Surrogate-model predictions

rhombohedral CrBr$_{3}$(0001) with a hexagonal YCu$_{5}$(10$\bar{1}$0) overlayer by surrogate r2SCAN+rVV10 (remark: this method failed a lab check: work of separation) → interface separation energy 0.49 J m-2
α-Al(111) with a tetragonal MnGa(001) overlayer by surrogate r2SCAN+rVV10 → interface separation energy 3.32 J m-2
B1 KI(100) with a cubic Nb$_{3}$Ge(100) overlayer by surrogate r2SCAN+rVV10 (remark: this method failed a lab check: work of separation) → interface separation energy 0.81 J m-2
tetragonal GeO$_{2}$(110) with a tetragonal TiSb$_{2}$(110) overlayer by surrogate r2SCAN+rVV10 (remark: this method failed a lab check: work of separation) → interface separation energy 1.04 J m-2
Fd-3m NdPt2(111) on P63mc BeO(0001)B by surrogate r2SCAN+rVV10 (remark: this method failed a lab check: work of separation) → interface separation energy 2.54 J m-2
CoSi$_{2}$(110) (fluorite type) with an Au(001) overlayer by surrogate r2SCAN+rVV10 (remark: this method has passed no lab check, and failed one on pairs that react) → work of interfacial separation per unit area 2.66 J m-2
I41md NbP(103) on I-42m Cu2ZnGeS4(110) by surrogate r2SCAN+rVV10 (remark: this method failed a lab check: work of separation) → interface separation energy 1.02 J m-2
Pm-3m ScAl3(110) on P63/mmc C(0001) by surrogate r2SCAN+rVV10 → interface separation energy 0.47 J m-2
fcc Pt(110) with an α2-Ti$_{3}$Al(0001) overlayer by surrogate r2SCAN+rVV10 → interface separation energy 5.81 J m-2
GaSe(0001) (P6$_{3}$/mmc) with an orthorhombic ZrGe$_{2}$(001) overlayer by surrogate r2SCAN+rVV10 (remark: this method failed a lab check: work of separation) → interface separation energy 0.43 J m-2
hexagonal LiPd(0001) with an orthorhombic Zr$_{2}$Se(010) overlayer by surrogate r2SCAN+rVV10 → interface separation energy 3.02 J m-2
I4/mcm TiSb2(101) on Pnma PdGe(101) by surrogate r2SCAN+rVV10 → interface separation energy 1.72 J m-2
orthorhombic Cd$_{2}$GeAs$_{4}$(001) with a bcc Nb(100) overlayer by surrogate r2SCAN+rVV10 (remark: this method failed a lab check: work of separation) → interface separation energy 3.03 J m-2
cubic Ge(100) with a L12 ScRh$_{3}$(100) overlayer by surrogate r2SCAN+rVV10 (remark: this method failed a lab check: work of separation) → interface separation energy 4.43 J m-2
cubic PbSe(110) with a trigonal Ta$_{2}$C(10$\bar{1}$0) overlayer by surrogate r2SCAN+rVV10 (remark: this method failed a lab check: work of separation) → interface separation energy 2.42 J m-2
trigonal Pr$_{2}$O$_{3}$(0001) with a hexagonal InGaO$_{3}$(10$\bar{1}$2) overlayer by surrogate r2SCAN+rVV10 → interface separation energy 1.62 J m-2
cubic Ge(111) with a tetragonal Ba$_{2}$ZnN$_{2}$(101) overlayer by surrogate r2SCAN+rVV10 → interface separation energy 0.71 J m-2
hexagonal Ni$_{3}$N(11$\bar{2}$1) with a rhombohedral Pt$_{3}$Te$_{4}$(0001) overlayer by surrogate r2SCAN+rVV10 → interface separation energy 1.68 J m-2
orthorhombic K$_{2}$PtS$_{2}$(001) with a fcc Pd(111) overlayer by surrogate r2SCAN+rVV10 (remark: this method failed a lab check: work of separation) → interface separation energy 0.58 J m-2
fcc Co(110) with a L12 ThRh$_{3}$(100) overlayer by surrogate r2SCAN+rVV10 → interface separation energy 4.24 J m-2
α-V$_{3}$S(101) with an orthorhombic W$_{2}$C(010) overlayer by surrogate r2SCAN+rVV10 → interface separation energy 5.15 J m-2
tetragonal MoO$_{2}$(101) with a CsCl-type PrCd(110) overlayer by surrogate r2SCAN+rVV10 → interface separation energy 2.59 J m-2
P-6m2 WC(10-10) on Fm-3m SnF3(100) by surrogate r2SCAN+rVV10 (remark: this method failed a lab check: work of separation) → interface separation energy 0.78 J m-2
cubic Ta$_{3}$Al$_{2}$C(100) with a fcc Rh(100) overlayer by surrogate r2SCAN+rVV10 → interface separation energy 5.6 J m-2